| compound | symmetry | system | theory | remark | result |
|---|---|---|---|---|---|
| Cu(111) on BaF2(110) (fluorite structure) | - | - | ML-r²SCAN+rVV10 | this method failed a lab check | work of separation 0.38 J/m^2 |
| zirconium | P63/mmc | dilute Ru impurity | ML-r2SCAN meta-GGA | - | E_sol relative to the pure solute element 0.43 eV |
| GaN covered by amorphous Lu0.9Y0.1O1.5 | - | - | ML-r²SCAN with hybrid band edges | a learned potential made the glass; this method failed a lab check | conduction band offset (insulator relative to the semiconductor) 1.28 eV |
| P63/mmc Mg(0001) on F-43m BN(110) | - | - | ML-r²SCAN+rVV10 | this method failed a lab check | work of separation 0.86 J/m^2 |
| La4Nd4Si2PdAu | Pmm2 | - | ML-r2SCAN meta-GGA | - | plasma frequency ω_p 1.96 eV |
| β-(InxGa1−x)2O3 (x = 0.25)/β-Al0.25In0.25Ga1.5O3, strained to β-Ga2O3 (001) | - | - | an ML model of a dielectric-dependent hybrid + SOC | this method failed a lab check | ΔE_v (first layer relative to the second layer) 0.10 eV |
| ordered Mg0.5Zn0.5Te | P-4m2 | lithium substitutional on zinc | ML-r²SCAN+rVV10 with HSE06 band edges | further charges may be stable | (0/-) charge transition level above the VBM 0.23 eV |
| ZnPCrO5 | P-1 | - | ML-GW (G0W0@r²SCAN) | - | predicted band gap E_g 4.28 eV |
| AlFeLa3S7 | P63 | T/K = 300 | ML-r2SCAN meta-GGA | - | phonon thermal conductivity of the isotopically pure crystal 0.91 W/(m K) |
| V4Mg2O9 | Cc | - | ML-r²SCAN+U and HSE06 | - | low-frequency dielectric constant 17.7 |
| GaP/AlAs0.5625P0.4375 on GaP0.875Sb0.125(110) | - | - | ML-HSE06 + SOC | this method failed a lab check | ΔE_c (second layer relative to the first layer) -0.48 eV |
| PtPd2Sr | R-3m | - | ML-r2SCAN meta-GGA | - | G-modulus 46.4 GPa |
| Sr6As2PI3 | C2/m | - | ML-r²SCAN+rVV10 | - | m_e* 0.45 m₀ |
| ordered Mg0.625Zn0.375 | P63/mcm | - | ML-r2SCAN meta-GGA | - | plasma frequency ω_p 5.48 eV |
| In7Te10 | R32 | - | ML-DD-r²SCANH with spin-orbit coupling | - | predicted band gap E_g 1.77 eV |
| Ta4Ge2C | Pbam | - | ML-r2SCAN meta-GGA | - | formation energy from the elements -0.44 eV/atom |